Task: estimate the ML-PBEsol result for TbHf₂N₃ in P3̄m1, no. 164.
Answer: E_form -1.92 eV atom⁻¹

Task: estimate the ML-r²SCAN+U result for Fe₃V₂Sb(AsO₄)₆ in R3, no. 146.
Answer: E_form -1.63 eV atom⁻¹

Q: What does ML-r2SCAN give for LaBa2GeAs in P4/nmm?
A: The E_form is -1.06 eV atom⁻¹.

Task: estimate the ML-r²SCAN+rVV10 result for Na2Ba3Au18 in R-3m.
Answer: E_form -0.43 eV atom⁻¹

Q: What does ML-r2SCAN give for ZnCr₆RuPt₁₀ in P4/mmm, no. 123?
A: The E_form is -0.41 eV atom⁻¹.

Task: estimate the ML-r²SCAN+rVV10 result for Y₂₀O₁₉ in I4/m, no. 87.
Answer: E_form -3.09 eV atom⁻¹

Task: estimate the ML-r2SCAN result for Ga₂HfTaN₅ in Cm, no. 8.
Answer: E_form -1.05 eV atom⁻¹

Task: estimate the ML-r2SCAN result for CaZr4Ge8Ir2Pt9 in Immm.
Answer: E_form -0.85 eV atom⁻¹

Task: estimate the ML-r2SCAN result for Th₂ZrP₄ in I4̄2d, no. 122.
Answer: E_form -1.45 eV atom⁻¹

Q: What does ML-r2SCAN give for Ba₆Zn₂Bi in Immm, no. 71?
A: The E_form is -0.36 eV atom⁻¹.

Q: What does ML-r2SCAN give for Zr₃RuRh₂ in P4/mmm, no. 123?
A: The E_form is -0.77 eV atom⁻¹.

Q: What does ML-r2SCAN give for Mn₃Os₅B₄ in Cmmm, no. 65?
A: The E_form is -0.24 eV atom⁻¹.